At the ML-r²SCAN+rVV10 level, SrSe (100) with a Mg2PN3 (100) overlayer, fit 2 (remark: this method failed a lab check) shows a separation work of 0.54 J/m^2.